These calculated values have been blurred a little, so none is exact

α-quartz SiO2, O vacancy
functional: approximate HSE06
transition level below conduction band (+2/0): 5.16 eV

monoclinic HfO2, Zr_Hf substitutional defect as a nearest neighbour of S occupying one O site
functional: approximate HSE06
transition level below conduction band (+2/0): 3.49 eV

wurtzite GaN [P63mc], Mn_Ga-F_i complex
functional: approximate HSE06
remark: Mn_Ga–F_i can rearrange into a lower defect
-1/-2 transition level relative to the CBM (downward): -0.08 eV

α-Al2O3, Zn replacing an Al atom
functional: approximate HSE06
+1/0 level below the conduction band minimum: 7.57 eV

wurtzite ZnO [P63mc], Ga substituting for Zn next to interstitial H
functional: approximate HSE06
remark: at or just beyond a band edge in HSE06
charge transition level (+2/0) below the conduction band minimum: 0.07 eV

4H-SiC, F-on-C substitution immediately neighbouring the O interstitial
functional: approximate HSE06
remark: at or just beyond a band edge in HSE06
distance of the 0/-1 level below the conduction band: 0.27 eV